- CsH2SI (space group Pmma, orthorhombic): ML-r2SCAN+rVV10 shifted to the HSE06 gap optical absorption coefficient for vertical transitions at a wavelength of 589 nm 0.0 per μm